# Predictions of a model fitted to DFT for real and hypothetical materials (not simulated directly)

We ran ML-DFT-r2SCAN on melt-quenched amorphous TiO<sub>2</sub>-Ta<sub>2</sub>O<sub>5</sub>-BaO-Nb<sub>2</sub>O<sub>5</sub> (19.5 mol% Ta<sub>2</sub>O<sub>5</sub>, 7.3 mol% BaO and 2.4 mol% Nb<sub>2</sub>O<sub>5</sub>, balance TiO<sub>2</sub>) (remark: a learned potential made the glass) and found that its static dielectric constant is 25.
When melt-quenched amorphous Y<sub>2</sub>O<sub>3</sub>-Ta<sub>2</sub>O<sub>5</sub>-ZrO<sub>2</sub> (33.3 mol% Ta<sub>2</sub>O<sub>5</sub> and 29.1 mol% ZrO<sub>2</sub>, balance Y<sub>2</sub>O<sub>3</sub>) is calculated with ML-DFT-r2SCAN (remark: a learned potential made the glass), the static dielectric constant is 20.
We ran ML-DFT-r2SCAN on melt-quenched amorphous In<sub>2</sub>O<sub>3</sub>-MgO-SnO<sub>2</sub> (36.9 mol% MgO and 21.3 mol% SnO<sub>2</sub>, balance In<sub>2</sub>O<sub>3</sub>) (remark: a learned potential made the glass) and found that its static dielectric constant is 15.
When melt-quenched amorphous BaO-Nb<sub>2</sub>O<sub>5</sub>-ZrO<sub>2</sub> (32.9 mol% ZrO<sub>2</sub> and 22 mol% Nb<sub>2</sub>O<sub>5</sub>, balance BaO) is calculated with ML-DFT-r2SCAN (remark: a learned potential made the glass), the static dielectric constant is 17.
We ran ML-DFT-r2SCAN on melt-quenched amorphous SiO<sub>2</sub>-TiO<sub>2</sub>-CaO-B<sub>2</sub>O<sub>3</sub> (35.8 mol% TiO<sub>2</sub>, 11.6 mol% CaO and 5.3 mol% B<sub>2</sub>O<sub>3</sub>, balance SiO<sub>2</sub>) (remark: a learned potential made the glass) and found that its static dielectric constant is 9.
When melt-quenched amorphous PbO/HfO<sub>2</sub>/Ta<sub>2</sub>O<sub>5</sub>-doped TeO<sub>2</sub> (10.3 mol% PbO, 8.2 mol% HfO<sub>2</sub> and 3.1 mol% Ta<sub>2</sub>O<sub>5</sub>) is calculated with ML-DFT-r2SCAN (remark: a learned potential made the glass), the static dielectric constant is 22.
We ran ML-DFT-r2SCAN on melt-quenched amorphous Si<sub>0.89</sub>Y<sub>0.06</sub>B<sub>0.05</sub>O<sub>1.59</sub>N<sub>0.24</sub> (remark: a learned potential made the glass) and found that its static dielectric constant is 4.9.
We ran ML-DFT-r2SCAN on melt-quenched amorphous Sc<sub>2</sub>O<sub>3</sub>-ZrO<sub>2</sub>-SiO<sub>2</sub> (35.1 mol% SiO<sub>2</sub> and 29.9 mol% Sc<sub>2</sub>O<sub>3</sub>, balance ZrO<sub>2</sub>) (remark: a learned potential made the glass) and found that its static dielectric constant is 15.